These calculated values have been blurred a little, so none is exact

approximate HSE06 hybrid DFT gives a defect pair of oxygen-site nitrogen and oxygen-site nitrogen in A-type La₂O₃ (remark: a level of N_O–N_O may be missing) a charge-state transition level (+2/+3) referenced to the VBM of 2.96 eV.

approximate HSE06 hybrid DFT predicts that S on Si's site next to Te on Si's site in diamond cubic Si (space group Fd-3m) has a charge-state transition level (0/+1) referenced to the VBM of 1.23 eV.

approximate HSE06 hybrid DFT gives a defect pair of a vacant oxygen site and oxygen-site nitrogen in β-Ga₂O₃ (space group No. 12) a charge-state transition level (+2/+3) referenced to the VBM of 1.34 eV.

approximate HSE06 hybrid DFT gives a defect pair of hafnium-site titanium and hafnium-site silicon in orthorhombic HfO₂ (space group No. 29) a charge-state transition level (−1/0) referenced to the VBM of 3.89 eV.

approximate HSE06 hybrid DFT gives P on Si's site next to P on Si's site in zinc-blende SiGe (space group F-43m) (an ordered alloy) (remark: P_Si–P_Si(+2) can rearrange into a lower defect; P_Si–P_Si can rearrange into a lower defect) a charge-state transition level (+1/+2) referenced to the VBM of 1.27 eV.

approximate HSE06 hybrid DFT gives a defect pair of a hydrogen interstitial and nitrogen on the boron site in hexagonal BN a charge-state transition level (0/+1) referenced to the VBM of 2.83 eV.

approximate HSE06 hybrid DFT gives Hf on Si's site next to Si on N's site in β-Si3N4 (space group P63/m) (remark: some electrons of Hf_Si–Si_N(-3) may be the host's own) a charge-state transition level (−3/−2) referenced to the VBM of 4.93 eV.

approximate HSE06 hybrid DFT gives F on C's site next to Ti on Si's site in 4H-SiC (space group P63mc) a charge-state transition level (0/+1) referenced to the VBM of 2.24 eV.

approximate HSE06 hybrid DFT predicts that a defect pair of aluminum-site yttrium and oxygen-site carbon in α-Al₂O₃ (space group No. 167) (remark: C_O–Y_Al(-2) has rearranged away from the named sites) has a charge-state transition level (−2/−1) referenced to the VBM of 4.71 eV.

approximate HSE06 hybrid DFT gives a defect pair of a hydrogen interstitial and gallium-site indium in GaN a charge-state transition level (−1/+1) referenced to the VBM of 3.14 eV.

approximate HSE06 hybrid DFT gives Cl on O's site in cubic Y2O3 (space group Ia-3) a charge-state transition level (−1/0) referenced to the VBM of 5.23 eV.

approximate HSE06 hybrid DFT predicts that a defect pair of hafnium-site tantalum and oxygen-site nitrogen in monoclinic HfZrO₄ (space group No. 7) (modeled as an ordered alloy) has a charge-state transition level (−2/−1) referenced to the VBM of 5.44 eV.

approximate HSE06 hybrid DFT gives a defect pair of gallium-site magnesium and gallium-site copper in GaAs a charge-state transition level (−2/−1) referenced to the VBM of 0.42 eV.

approximate HSE06 hybrid DFT predicts that a vacancy of Al next to interstitial H in zinc-blende AlAs (space group F-43m) (remark: v_Al–H_i can rearrange into a lower defect) has a charge-state transition level (−2/−1) referenced to the VBM of 0.95 eV.

approximate HSE06 hybrid DFT predicts that a defect pair of a vacant germanium site and germanium-site antimony in rutile GeO₂ has a charge-state transition level (−3/−2) referenced to the VBM of 1.83 eV.

approximate HSE06 hybrid DFT predicts that a defect pair of a vacant oxygen site and oxygen-site nitrogen in monoclinic InGaZnO₄ (space group No. 10) (modeled as an ordered alloy) (remark: the host may rearrange around N_O–v_O(+7); N_O–v_O(+7) may not be converged; N_O–v_O(+6) may not be converged) has a charge-state transition level (+6/+7) referenced to the VBM of -0.32 eV.